Machine-learning estimates, not calculations

| crystal | symmetry | system | theory | remark | result |
|---|---|---|---|---|---|
| beta-Ga2O3 | C2/m | P on O's site next to interstitial C | surrogate DFT-HSE06 | shallow levels aren't counted | (5+/3+) level relative to the valence band maximum 1.23 eV |
| HfO2 | Pca21 | Ca on Hf's site next to Si on Hf's site | ML-DFT-HSE06 | shallow levels aren't counted | (0/2−) level relative to the valence band maximum 1.56 eV |